Surrogate-model predictions for possibly hypothetical materials.

ML-DFT-r2SCAN run on Nb5Mo4Ga (P4/mmm, #123) finished: optical reflectivity R at 633 nm = 61.9 %
ML-DFT-r2SCAN run on Au2BSn (P2_1/m, #11) finished: optical reflectivity R at 633 nm = 67.9 %
ML-r2SCAN+rVV10 run on ZnIrCl6 (C2, #5) finished: optical reflectivity R at 633 nm = 11.2 %
ML-DFT-r2SCAN run on Sr2CuP2 (C2/m, #12) finished: optical reflectivity R at 633 nm = 37.0 %